Surrogate-model predictions

formula & symmetry & system & functional & result \\
\hline
α-Al2O3 & - & Ga on Al's site next to interstitial Mn & estimated HSE06 & binding energy (Fermi level at the valence band's top) -0.04 eV \\
HfO2 & Pca21 & H interstitial adjacent to In on the Hf sublattice & ML-estimated HSE06 & binding energy (positive if they attract) (between neutral defects) 5.25 eV \\
4H-SiC & P63mc & single Cu interstitial in the first coordination shell of the S-on-C substitution & ML-HSE06 & charge-neutral pair binding energy 1.31 eV \\
α-quartz SiO2 & - & substitutional barium on the silicon sublattice next to tin in place of one silicon atom & ML-estimated HSE06 & binding energy for E_F pinned at the conduction band's bottom -1.43 eV \\